Estimates, from a fitted model

Columns: ML-estimated forbidden gap [eV]; ML-estimated θ_D [kelvins]; ML-estimated electronic dielectric constant; ML-estimated bulk modulus B [GPa]
Ag₂TeI₆, 1.62 113 6.8 16.6
CuV₂YBa₂S₈, 1.15 264 6.3 46.9
Ga₅Cd₄CsO₁₂, 2.91 341 3.57 113
Cu₃NaSr₂S₅, 0.80 282 6.6 54
Al₀.₉₉Zn₀.₀₁Sb₀.₉₉O₀.₀₁, 1.53 286 10.3 57
SiTe0.5Se1.5, 1.91 145 5.5 14.0
HfNi0.04Si0.96O4, 6.92 620 3.61 254
O₀.₁N₀.₉, 4.35 188 2.59 7.7
Cs2AgYCl6, 5.35 176 2.96 25.6
Li₂Cd₀.₀₄Zn₀.₉₆Cl₄, 5.98 281 2.85 30.8
Cs₂SnBr₃.₆Cl₂.₄, 3.53 119 3.02 10.5
FeBr₀.₀₄Cl₁.₉₆, 3.78 223 3.45 25.5
BiCuNS₀.₂₉Se₀.₇₁, 0.61 207 13.4 76
Ag₁.₆Zn₁.₂₅Si₀.₂₉₄Ge₀.₆₈₆Se₄, 1.73 210 7.2 51
Ta₃CsS₂O₁₂, 3.94 316 3.69 60
Yb₀.₉₆Lu₀.₀₄S, 1.05 288 6.6 71
Cu₆AsC₅Cl, 2.16 261 6.1 63
Pd0.1Cu0.9WO4, 2.29 369 5.00 135
BiCd₃S₃F₃, 2.17 232 5.9 56
Bi₂Rb₃F₆Br₃, 3.38 170 3.19 25.5
BaGdS₃, 2.35 250 6.0 57
AgCd₆AlMgSe₉, 1.86 190 5.9 51
CoRh2Se4, 0.48 261 19.7 88
LaHg₂H₇Pd, 1.82 206 6.7 39.2
Ag₆PS₅I, 1.98 156 6.2 42.3
Na₅Li₆Lu₁₁O₂₂, 6.03 409 3.40 103
Li₀.₅Sr₀.₅Ge₁.₅Ga₀.₅N₃, 3.46 531 4.69 130
Cs2Cd0.1Hg5.9S7, 1.62 146 6.0 36.7
TaCrS4, 0.76 273 12.9 47.6
Cs0.99Ga0.01GdZnS3, 3.66 217 4.77 32.4
SbBr, 1.12 134 8.3 17.0
PtNaSe₃, 1.31 174 8.9 30.4